{"formula": "PbLi2Br4", "sg": "Cmmm, no. 65", "xc": "ML-r2SCAN+U and HSE06", "static dielectric constant": 20.2}